Approximate values from a learned model for materials that may not exist.

CaFeSbP4Ir8 (P1) was studied in ML-r²SCAN, where its formation energy per atom equals -0.52 eV atom⁻¹.